Mg8Zn3Ca3 in Immm, #71 by ML-r2SCAN -> universal elastic anisotropy index 1.3
In3Cu2Ti2 in Cmcm, #63 by ML-r2SCAN -> spectral width of the hyperbolic regime 0.00 eV
Cu2IF3 in C2221, #20 by ML-r2SCAN -> largest piezoelectric shear constant d 4 pC/N
C19H30I2N5Rh in P1, #1 by ML-r2SCAN+rVV10 -> energy offset between the first and second valence bands 0.06 eV
Ba3Sr2Sb6Pd4 in I41md by ML-r2SCAN+rVV10 -> tensile modulus 65 GPa
ScPdMn4Ge2 in R-3m by ML-r2SCAN -> reflectance at 633 nm 51 %
Nb3C2As in F-43m, #216 by ML-r2SCAN -> cohesive energy 6.9 eV atom⁻¹
Cd2TiNa2SiO8 in C2/c, #15 by ML-r2SCAN -> r2SCAN E_g w/o SOC 2.5 eV